Surrogate-model predictions

crystal & method & remark & result \\
\hline
hexagonal La(0001) on hexagonal NbAu$_{2}$(10$\bar{1}$0) & ML-r2SCAN+rVV10 & - & interface separation energy 3.14 J/m2 \\
orthorhombic PbO(100) on tetragonal MgF$_{2}$(110) & ML-r2SCAN+rVV10 & - & interface separation energy 0.27 J/m2 \\
Re(0001) on top of YVO$_{4}$(110) & ML-r2SCAN+rVV10 & this method failed a lab check: a work of adhesion's change between two substrates & work of interfacial separation per unit area 1.14 J/m2 \\
tetragonal AgAlS$_{2}$(101) on trigonal Se(10$\bar{1}$0) & ML-r2SCAN+rVV10 & - & interface separation energy 0.42 J/m2 \\
cubic Fe$_{4}$N(110) on scheelite-type SrZnF$_{4}$(001) & ML-r2SCAN+rVV10 & this method failed a lab check: work of separation & interface separation energy 0.99 J/m2 \\
trigonal HfS$_{2}$(0001) on orthorhombic CaSO$_{4}$(001) & ML-r2SCAN+rVV10 & - & interface separation energy 0.24 J/m2 \\
hexagonal YB$_{2}$(11$\bar{2}$0) on orthorhombic V$_{6}$Si$_{5}$(011) & ML-r2SCAN+rVV10 & - & interface separation energy 3.11 J/m2 \\
orthorhombic RuB$_{2}$(110) on cubic CoAl(110) & ML-r2SCAN+rVV10 & - & interface separation energy 4.49 J/m2 \\
trigonal MgCl$_{2}$(0001) on trigonal CaZn$_{2}$As$_{2}$(0001) & ML-r2SCAN+rVV10 & - & interface separation energy 0.21 J/m2 \\
fcc Cu(111) on monoclinic Ba$_{2}$Bi$_{2}$O$_{5}$(10$\bar{1}$) & ML-r2SCAN+rVV10 & this method failed a lab check: work of separation & interface separation energy 0.76 J/m2 \\
Pm-3m PrMg(100) on P4/mmm MnIr(110) & ML-r2SCAN+rVV10 & - & interface separation energy 3.13 J/m2 \\
F-43m InSb(110) on F-43m GaP(110) & ML-r2SCAN+rVV10 & - & interface separation energy 0.87 J/m2 \\
orthorhombic ScGe$_{2}$(010) on monoclinic LaTaO$_{4}$(001) & ML-r2SCAN+rVV10 & this method failed a lab check: work of separation & interface separation energy 1.4 J/m2 \\
tetragonal YB$_{4}$(100) on cubic AcH$_{2}$(111) & ML-r2SCAN+rVV10 & - & interface separation energy 1.79 J/m2 \\
tetragonal ZrS(001) on cubic LuMg(110) & ML-r2SCAN+rVV10 & - & interface separation energy 1.58 J/m2 \\
β-Co(111) on tetragonal Ca$_{4}$As$_{2}$O(101) & ML-r2SCAN+rVV10 & this method failed a lab check: work of separation & interface separation energy 1.68 J/m2 \\
CuZn(110) on top of ZnTiO$_{3}$(0001) & ML-r2SCAN+rVV10 & this method failed a lab check: a work of adhesion's change between two substrates & work of interfacial separation per unit area 1.02 J/m2 \\
P21/m MoTe2(001) on P63/mmc Cd(10-11) & ML-r2SCAN+rVV10 & - & interface separation energy 0.76 J/m2 \\
Li(110) on top of BaO(001) & ML-r2SCAN+rVV10 & this method failed a lab check: a work of adhesion's change between two substrates & work of interfacial separation per unit area 0.81 J/m2 \\
P3121 Se(10-10) on I4/mcm BaTe2(112) & ML-r2SCAN+rVV10 & - & interface separation energy 0.41 J/m2 \\
orthorhombic NiGe(011) on hexagonal Ti(0001) & ML-r2SCAN+rVV10 & - & interface separation energy 3.76 J/m2 \\
cubic CoAl(100) on B1 ThSe(100) & ML-r2SCAN+rVV10 & - & interface separation energy 3.54 J/m2 \\
hexagonal NbAu$_{2}$(10$\bar{1}$1) on CsCl-type TbMg(100) & ML-r2SCAN+rVV10 & - & interface separation energy 3.28 J/m2 \\
R-3 La4Ti3O12(0001) on P42/m La2Pd2O5(110) & ML-r2SCAN+rVV10 & - & interface separation energy 1.73 J/m2 \\
orthorhombic WTe$_{2}$(001) on cubic GaN(110) & ML-r2SCAN+rVV10 & this method failed a lab check: work of separation & interface separation energy 0.45 J/m2 \\
tetragonal PdHg(110) on half-Heusler TaRuSb(110) & ML-r2SCAN+rVV10 & this method failed a lab check: work of separation & interface separation energy 2.45 J/m2 \\
B2 ThTe(111) on orthorhombic Li$_{2}$PdO$_{2}$(011) & ML-r2SCAN+rVV10 & this method failed a lab check: work of separation & interface separation energy 2.39 J/m2 \\
P-62m TaN(10-10) on Ima2 Ca2Al2O5(010) & ML-r2SCAN+rVV10 & this method failed a lab check: work of separation & interface separation energy 2.83 J/m2 \\
B1 NdS(100) on cubic LuPd(110) & ML-r2SCAN+rVV10 & - & interface separation energy 1.27 J/m2 \\
P6222 NbSi2(10-10) on Fd-3m ZrMo2(110) & ML-r2SCAN+rVV10 & - & interface separation energy 4.98 J/m2 \\
Sr(001) on top of ZnTiO$_{3}$(0001) & ML-r2SCAN+rVV10 & this method failed a lab check: a work of adhesion's change between two substrates & work of interfacial separation per unit area 1.9 J/m2 \\
full-Heusler Co$_{2}$FeAl(110) on bct In(101) & ML-r2SCAN+rVV10 & - & interface separation energy 2.16 J/m2 \\